Machine-learning estimates for possibly hypothetical materials

[ML-DFT (r2SCAN)] GdSnO2F(121) slab in Pnma, orthorhombic: valence band maximum below the vacuum level = 5.08 eV
[ML-DFT (r2SCAN)] Tl3Mn2CrS6 in C2/m, (010) surface: specific surface energy = 0.34 J/m^2
[ML-r²SCAN+rVV10] BeAu5VSb3(101) slab in Pmma, orthorhombic: E_vac − EF = 4.71 eV
[ML-r²SCAN+rVV10] Pt(111) on Mg-ended KMgF3(001) (cubic perovskite structure) (remark: this method failed a lab check): reversible work per unit area to separate the interface into two free surfaces = 0.57 J/m^2
[ML-RPBE] ScCrRh2 in P4/mmm, (112) surface: OH adsorption energy using the revised PBE functional of Hammer, Hansen and Nørskov = -1.25 eV
[ML-DFT (r2SCAN)] amorphous Sb26Ge30S32Te12 (remark: a learned potential made the glass): static relative permittivity = 25.2
[ML-r²SCAN+rVV10] Sr10As2Se7 in P-1, triclinic, at T = 300 K: lattice thermal conductivity κl in the absence of isotopic disorder = 2.85 W m⁻¹ K⁻¹
[ML-DFT (r2SCAN)] BaCe2MnS5 in I4/mcm: me* = 0.93 m_e
[ML-r²SCAN with HSE06 band edges] PtSn2–Si(110) interface, with interfacial Ag (remark: this method failed a lab check): electron barrier height = 0.70 eV
[ML-DFT (r2SCAN)] Ti3Ir in contact with a-ZrO2 (remark: a learned potential made the glass): work of separation W_sep without relaxation = 4.19 J/m^2
[ML-DFT (r2SCAN)] Al4BaO7(110) slab in Pca21, orthorhombic: H adsorption energy (r2SCAN) = 0.29 eV
[ML-r²SCAN+rVV10] AlN(100) slab in P4/nmm, tetragonal: valence band maximum below the vacuum level = 5.04 eV
[ML-hybrid DFT (HSE06)] CsP6H3Pd2O19 in P-1, triclinic: estimated energy gap = 3.83 eV
[ML-r²SCAN+rVV10 with HSE06 band edges] monolayer α-In2Se3 (tetrahedral In down) on Pd(110) (remark: this method failed a lab check): electron barrier height = 0.51 eV
[ML-r²SCAN+rVV10 with HSE06 band edges] Pm-3n Cr3Si(100) on P4/nmm Ba2OTe(001) (remark: this method failed a lab check): electron barrier height = 0.28 eV
[ML-DFT (r2SCAN)] H3VO4 in P2/c: ε(0) = 9.2